# Machine-learning estimates for real and hypothetical materials

Zr4Sc2Ni3Mo4Ir4 [P3m1, No. 156]
functional: ML-DFT-r2SCAN
electron-phonon resistivity at 300 K: 73 μΩ·cm

Co5Ra3 [Cmmm]
functional: ML-DFT-PBEsol
electron-phonon resistivity at 300 K: 74 μΩ·cm

MgNi4Sn [F-43m, No. 216]
functional: ML-PBEsol+SOC
electron-phonon resistivity at 300 K: 23.6 μΩ·cm

Pr4N3Cl [P6_3/mmc, No. 194]
functional: ML-DFT-r2SCAN
electron-phonon resistivity at 300 K: 91 μΩ·cm

Pd3Bi2S2 [I2_13, No. 199]
functional: ML-DFT-r2SCAN
electron-phonon resistivity at 300 K: 42.9 μΩ·cm

TaV2C [Cmcm, No. 63]
functional: ML-DFT-r2SCAN
electron-phonon resistivity at 300 K: 15.0 μΩ·cm

GeW2O6 [P2_1/m, No. 11]
functional: ML-DFT-r2SCAN
electron-phonon resistivity at 300 K: 43.0 μΩ·cm

CoBaGe [F-43m, No. 216]
functional: ML-DFT-PBEsol
electron-phonon resistivity at 300 K: 72 μΩ·cm

Ca2ZnGa [Amm2, No. 38]
functional: ML-DFT-r2SCAN
electron-phonon resistivity at 300 K: 40.1 μΩ·cm

Hf16Nb3Ge16C2 [Imm2, No. 44]
functional: ML-DFT-r2SCAN
electron-phonon resistivity at 300 K: 86 μΩ·cm

K2BaY2Tl [P2221]
functional: ML-DFT-r2SCAN
electron-phonon resistivity at 300 K: 101 μΩ·cm

Ba2Y2Ni2Te3S3 [Pc, No. 7]
functional: ML-DFT-r2SCAN
electron-phonon resistivity at 300 K: 109 μΩ·cm

Bi4As3S [I4/mmm]
functional: ML-DFT-r2SCAN
electron-phonon resistivity at 300 K: 39.6 μΩ·cm

Hf3GeC2 [P6_3/mmc, No. 194]
functional: ML-DFT-r2SCAN
electron-phonon resistivity at 300 K: 18.9 μΩ·cm

Li2MoGa [F-43m, No. 216]
functional: ML-DFT-r2SCAN
electron-phonon resistivity at 300 K: 26.8 μΩ·cm

LaSc7Nb2SiB16 [P6/mmm, No. 191]
functional: ML-DFT-PBEsol
electron-phonon resistivity at 300 K: 16.7 μΩ·cm

MgNi2Sn [P6_3/mmc, No. 194]
functional: ML-DFT-r2SCAN
electron-phonon resistivity at 300 K: 10.0 μΩ·cm

CaAg2In [Fm-3m, No. 225]
functional: ML-DFT-r2SCAN
electron-phonon resistivity at 300 K: 17.3 μΩ·cm

HfV5O6 [P-62m, No. 189]
functional: ML-DFT-r2SCAN
electron-phonon resistivity at 300 K: 56 μΩ·cm

Ho2CTe [R-3m, No. 166]
functional: ML-DFT-r2SCAN
electron-phonon resistivity at 300 K: 58 μΩ·cm

Nb3V2Rh [Cmmm, No. 65]
functional: ML-DFT-r2SCAN
electron-phonon resistivity at 300 K: 23.2 μΩ·cm

Al2Cr12Se3S [P6_3mc, No. 186]
functional: ML-DFT-r2SCAN
electron-phonon resistivity at 300 K: 133 μΩ·cm

KNiGa2Al4 [P4/mmm, No. 123]
functional: ML-DFT-r2SCAN
electron-phonon resistivity at 300 K: 12.8 μΩ·cm

Zr2Ti3VH2 [C2, No. 5]
functional: ML-DFT-r2SCAN
electron-phonon resistivity at 300 K: 114 μΩ·cm

VMoPd4 [P4/mmm]
functional: ML-DFT-r2SCAN
electron-phonon resistivity at 300 K: 16.8 μΩ·cm

K2Pt2Ge [C222_1, No. 20]
functional: ML-DFT-PBEsol
electron-phonon resistivity at 300 K: 44.8 μΩ·cm

Nb10Re7 [C2/m, No. 12]
functional: ML-DFT-r2SCAN
electron-phonon resistivity at 300 K: 8.7 μΩ·cm

PdS [P63/mmc]
functional: ML-PBEsol+SOC
electron-phonon resistivity at 300 K: 39.4 μΩ·cm

Nb9Al3CuAu3 [Pmmm, No. 47]
functional: ML-DFT-r2SCAN
electron-phonon resistivity at 300 K: 82 μΩ·cm

Y2NiTe [R3m, No. 160]
functional: ML-DFT-r2SCAN
electron-phonon resistivity at 300 K: 92 μΩ·cm

YMgSn [P-62m, No. 189]
functional: ML-DFT-r2SCAN
electron-phonon resistivity at 300 K: 53 μΩ·cm

CaW2In2 [C2/m]
functional: ML-DFT-r2SCAN
electron-phonon resistivity at 300 K: 39.7 μΩ·cm